Task: estimate the ML-r2SCAN+U result for Cs4Co3F10 (P-1).
Answer: bulk modulus under hydrostatic loading 36 GPa

Q: What does ML-r2SCAN+rVV10 give for ScAs2 (Cc)?
A: The bulk modulus under hydrostatic loading is 80 GPa.

Q: What does ML-r2SCAN+rVV10 give for AlNi2Sr2 (Pm)?
A: The bulk modulus under hydrostatic loading is 39 GPa.

Q: What does ML-r²SCAN give for Sc2SrCa2 (P4/mbm)?
A: The bulk modulus under hydrostatic loading is 24 GPa.

Task: estimate the ML-r²SCAN result for Pd17Ga2In2Y2 (C2/m).
Answer: bulk modulus under hydrostatic loading 149 GPa

Task: estimate the ML-r²SCAN result for NbNi3 (R-3m).
Answer: bulk modulus under hydrostatic loading 231 GPa

Task: estimate the ML-r²SCAN result for CuLaSrS3 (Pnma).
Answer: bulk modulus under hydrostatic loading 61 GPa

Q: What does ML-r²SCAN give for Ga4Pd3IrCa2 (P-4m2)?
A: The bulk modulus under hydrostatic loading is 103 GPa.

Q: What does ML-r²SCAN give for RbSbF6 (R-3)?
A: The bulk modulus under hydrostatic loading is 16 GPa.

Task: estimate the ML-r²SCAN result for CaZr5Bi2O14 (Fm-3m).
Answer: bulk modulus under hydrostatic loading 180 GPa

Task: estimate the ML-r²SCAN result for CoTiTaLi (C2).
Answer: bulk modulus under hydrostatic loading 120 GPa

Q: What does ML-r²SCAN give for Ti3O4 (P63/m)?
A: The bulk modulus under hydrostatic loading is 174 GPa.

Q: What does ML-r²SCAN give for Ta2Ba3K6O11 (Cmcm)?
A: The bulk modulus under hydrostatic loading is 52 GPa.

Task: estimate the ML-r²SCAN result for Pd2GaTe (P21/c).
Answer: bulk modulus under hydrostatic loading 93 GPa

Task: estimate the ML-r²SCAN result for Y5Nb4Re2B2Pt12 (Fmmm).
Answer: bulk modulus under hydrostatic loading 194 GPa

Q: What does ML-r²SCAN give for Cd2Hg (I4/mmm)?
A: The bulk modulus under hydrostatic loading is 48 GPa.

Task: estimate the ML-r²SCAN result for MgCoGe3P2Rh9 (Immm).
Answer: bulk modulus under hydrostatic loading 204 GPa

Task: estimate the ML-r²SCAN result for W2PdN2 (I4/mmm).
Answer: bulk modulus under hydrostatic loading 305 GPa

Task: estimate the ML-r²SCAN result for SbO3 (P6322).
Answer: bulk modulus under hydrostatic loading 168 GPa

Q: What does ML-r2SCAN+rVV10 give for InGdF6 (Fm-3m)?
A: The bulk modulus under hydrostatic loading is 81 GPa.

Q: What does ML-r2SCAN+U give for SnMgP4O12 (C2/c)?
A: The bulk modulus under hydrostatic loading is 46 GPa.

Q: What does ML-r2SCAN+rVV10 give for SnGaAgO2 (P-3)?
A: The bulk modulus under hydrostatic loading is 69 GPa.

Task: estimate the ML-r²SCAN result for Cs2AsOF5 (Imm2).
Answer: bulk modulus under hydrostatic loading 18 GPa

Q: What does ML-r2SCAN+rVV10 give for La2SrSe4 (C2/m)?
A: The bulk modulus under hydrostatic loading is 43 GPa.

Q: What does ML-r²SCAN give for SnPdZnLi (F-43m)?
A: The bulk modulus under hydrostatic loading is 92 GPa.

Q: What does ML-r²SCAN give for Ag7Ta (Fm-3m)?
A: The bulk modulus under hydrostatic loading is 114 GPa.

Task: estimate the ML-r2SCAN+rVV10 result for Zr2AuS4 (Fd-3m).
Answer: bulk modulus under hydrostatic loading 92 GPa

Q: What does ML-r²SCAN give for SnTaCu6 (Pm-3)?
A: The bulk modulus under hydrostatic loading is 152 GPa.

Task: estimate the ML-r2SCAN+rVV10 result for SnSb4Se8 (F-43m).
Answer: bulk modulus under hydrostatic loading 35 GPa

Q: What does ML-r2SCAN+rVV10 give for Ca6RhPd (Amm2)?
A: The bulk modulus under hydrostatic loading is 28 GPa.

Q: What does ML-r²SCAN give for Rh3CoMn2 (P4/mmm)?
A: The bulk modulus under hydrostatic loading is 192 GPa.

Q: What does ML-r²SCAN give for GaZn16Dy2 (R3m)?
A: The bulk modulus under hydrostatic loading is 98 GPa.